Machine-learning estimates, not calculations

compound & symmetry & system & functional & remark & result \\
\hline
wurtzite GaN & P63mc & 1NN complex of a single Ge atom replacing Ga with Re at a site normally held by Ga & ML-HSE06 & - & binding energy evaluated at the conduction band's bottom 0.46 eV \\
ZB InP & - & F on P's site next to S on P's site & ML-predicted HSE06 & - & complex binding energy with E_F at mid-gap -0.12 eV \\
ZrO2 & P42/nmc & 0 state of O-site Se with an adjacent O vacancy, tetragonal & ML-predicted r2SCAN & - & migration barrier 2.97 eV \\
Hf0.5Zr0.5O2 in hafnia's polar orthorhombic form, with Hf and Zr in alternate (001) planes & - & In on Zr's site next to a vacancy of Zr & estimated HSE06 & - & binding energy in the neutral charge state 0.83 eV \\
Y3Al5O12 & Ia-3d & interstitial Sr diffusion, garnet, charge +2 & ML-estimated r2SCAN & - & hopping barrier for long-range diffusion 1.29 eV \\
β-Si3N4 & - & Be atom occupying a Si site paired with Sr on the Si site & ML-predicted HSE06 & shallow levels aren't counted & +1/0 ionization level above the VBM 0.69 eV \\
Al2O3 & - & P on the O site paired with a O vacancy carrying total charge -1, corundum & surrogate r2SCAN & - & migration enthalpy 4.88 eV \\
HfO2 & - & As interstitial in the +1 charge state, monoclinic & estimated r2SCAN & - & migration barrier 2.72 eV \\